# Estimates from a network trained on simulations for real and hypothetical materials

We ran ML-DFT-r2SCAN on hexagonal Tl₃SbO₄ (No. 173) and found that its hole mass is 1.73 m_e.
When Ba(OH)I (Pnma) is calculated with ML-r2SCAN, averaged at 300 K, over all directions, the mean hole mass is 1.81 mₑ.
When orthorhombic PbBeN₂ (No. 33) is calculated with ML-DFT-r2SCAN, the hole mass is 0.97 m_e.
We ran ML-r2SCAN+rVV10 on pyrochlore calcium pyroniobate and found that its hole mass is 1.81 m_e.
We ran ML-r2SCAN+rVV10 on triclinic C₈H₁₆N₂O₃ (No. 2) and found that its hole mass is 10.1 m_e.
When triclinic Rh₃Pd₅In₂Br₁₀Cl₁₅ (No. 2) is calculated with ML-DFT-r2SCAN, the hole mass is 7.5 m_e.
When BeAlGeN3 (Cc) is calculated with ML-DFT-r2SCAN, the hole mass is 1.26 m_e.
When triclinic C₁₃H₁₀CaCl₂O₆ (No. 2) is calculated with ML-r2SCAN+rVV10, the hole mass is 9.8 m_e.
When trigonal Sr₃As₂O₂S₆ (No. 147) is calculated with an ML model of a calculation of effective masses (r2SCAN on HSE06's structure, without spin-orbit coupling), the mean hole mass is 1.47 mₑ.
When tetragonal GdLaSe₂F₂ (No. 140) is calculated with ML-DFT-r2SCAN, the hole mass is 0.68 m_e.
We ran ML-r2SCAN+rVV10 on monoclinic NiSiSe₃ (No. 12) and found that its hole mass is 1.95 m_e.
When monoclinic Be₃LiK₂P₃O₁₂ (No. 9) is calculated with ML-DFT-r2SCAN, the hole mass is 11.6 m_e.
We ran ML-r2SCAN+rVV10 on monoclinic CrScNa₂Te₂Se₂ (No. 6) and found that its hole mass is 0.53 m_e.
When monoclinic C₁₀H₈Br₂P₂Sn (No. 15) is calculated with ML-r2SCAN+rVV10, the hole mass is 4.1 m_e.
When rhombohedral CuP₂Cl (No. 160) is calculated with ML-r2SCAN+rVV10, the hole mass is 1.02 m_e.
When monoclinic AcSn₄P₂WClO₁₃ (No. 12) is calculated with ML-DFT-r2SCAN, the hole mass is 2.75 m_e.